Crystal & Space group & Functional & vib. free energy (100 K) [meV per atom] \\
\hline
Ba2HOS & P3m1 & ML-r2SCAN+rVV10 & 56.5 \\
Gd2OSe2 & Pnma & ML-r²SCAN & 28.0 \\
F7 Sb1 Zn1 & Imma & ML-r²SCAN & 49.6 \\
Al8 Ca1 Mo4 & I4/mmm & ML-r²SCAN & 43.6 \\
Ca8 H3 Mn4 N7 & P2$_1$/m & ML-r²SCAN & 64.6 \\
Ba2 Ca17 Cl1 O46 P11 & R3 & ML-r²SCAN & 79.0 \\
Ca3 Cd1 Ga2 O12 Sb2 & P$\bar{1}$ & ML-r²SCAN & 63.1 \\
GaTeCl & Pnma & ML-r2SCAN+rVV10 & 20.6 \\
Mn1 Ru4 & C2/c & ML-r²SCAN & 31.2 \\
Ga1 Ni1 Sn1 & Cmce & ML-r²SCAN & 22.2 \\
Bi4 Cs5 Li2 Na5 & Pn$\bar{3}$ & ML-r²SCAN & 7.2 \\
Mg$_3$BN$_3$ (magnesium boron nitride) & P6$_3$/mmc & ML-r²SCAN & 88.2 \\
O6 Sn2 Zr1 & Pbcn & ML-r²SCAN & 68.3 \\
Rh7 W1 & P$\bar{6}$m2 & ML-r²SCAN & 28.6 \\
Al1 H1 Mg1 Si1 & P3m1 & ML-r²SCAN & 80.0 \\
Lu4 O9 Sr3 & R3 & ML-r²SCAN & 48.3 \\
P1 S4 Se1 & P$\bar{1}$ & ML-r2SCAN+rVV10 & 42.2 \\
Ba3Zn2Pt4 & C2/m & ML-r²SCAN & 6.7 \\
Ir2 Ta9 & P2$_1$/c & ML-r²SCAN & 20.0 \\
As2 Nb1 O8 Rb1 & C2/c & ML-r²SCAN & 68.1 \\
B2 Ba4 N4 O1 & Cmce & ML-r²SCAN & 62.4 \\
Rb1 Rh1 Se2 & R$\bar{3}$m & ML-r2SCAN+rVV10 & 21.5 \\
MoOCl$_3$ (molybdenum oxytrichloride) & P2$_1$/c & ML-r2SCAN+U & 39.3 \\
Al1 In3 P4 & I$\bar{4}$2m & ML-r²SCAN & 38.9 \\
Gd1 Mg1 Mo1 Na1 O6 & P2$_1$ & ML-r²SCAN & 64.2 \\
MgCrO$_4$ (magnesium chromate) & Fmmm & ML-r²SCAN & 77.1 \\
Ca1 Lu2 O5 Sr1 & P2$_1$/m & ML-r2SCAN+U & 50.6 \\
Ca1 Cr1 La1 O6 V1 & Pc & ML-r²SCAN & 63.4 \\
O30 Pb1 V12 & P1 & ML-r2SCAN+U & 72.7 \\
NaGeP & P63mc & ML-r2SCAN+rVV10 & 31.7 \\
V$_2$N (divanadium nitride) & Fm$\bar{3}$m & ML-r²SCAN & 67.5 \\
As3 Ir1 O9 & P$\bar{1}$ & ML-r²SCAN & 77.5 \\